Source of all values: a machine-learned model estimating the named method's output, not calculations or measurements. Some random noise has been added.

Next is Pb(111) on NbB(010) (CrB structure) with 8.8e14 atoms/cm² of S where the two meet (remark: this method has passed no lab check, and failed one on pairs that react), where estimated r2SCAN+rVV10 puts the work of adhesion (energy per area to part the interface into relaxed surfaces, leaving the impurity where the energy is lower) at 0.73 J/m2.
Based on estimated r2SCAN, the minimum segregation energy (interface minus semiconductor interior, at the most favourable site) for an extra S atom between lattice sites located at the Si(110)/Hf2Ga3 (relaxed from COD 1522706) boundary (remark: an idealized interface) is estimated at -3.4 eV.
For Mo on a host lattice site and the Sn-on-Si substitution side by side in silicon, we find the estimated HSE06 pair binding strength (energy by which the neutral pair lies below its separate neutral constituents) to be 0.6 eV.
For a system consisting of the nearest-neighbour pair of Y on the Si sublattice and the Co_Ge substitutional defect in SiGe, ordered as zinc blende (the real alloy is random), the estimated HSE06 pair binding energy (energy of the isolated neutral defects minus that of the neutral pair) is 1.5 eV.
Within the estimated r2SCAN approximation, the relaxed adhesion energy (work per area to split the interface, minimized over which surface keeps the impurity) for Cr(110)/HfO2(111) (baddeleyite structure) with a sheet density of 4.1e14 C atoms per cm² between film and substrate (remark: not checked against measurements) takes the value about 1.25 J/m2.
Estimated r2SCAN | Mn at an interstitial site located at the Ge(111)/Sr (fcc) boundary (remark: an idealized interface) | segregation energy (minimum dopant energy over interface sites minus its energy within the semiconductor) | -1.5 eV
When Sn substituting for Si at the junction of Ta5Si3 and Si(111) (remark: an idealized interface) is treated with estimated r2SCAN, the dopant segregation energy (positive if the dopant prefers the semiconductor interior to every interface site) is about -0.3 eV.
Estimated HSE06 puts the stepwise interstitial binding energy for the complex formed when the Sc_i defect joins a vacancy decorated with four Mg on adjacent substitutional sites in Si (Fd-3m) (remark: all defects neutral) at 2.8 eV.
System: the Ta(110)/In2O3(110) (bixbyite structure) stack with B at a coverage of 1/3 ML between the layers (remark: not checked against measurements); functional: estimated r2SCAN; relaxed separation work: 2.7 J/m².
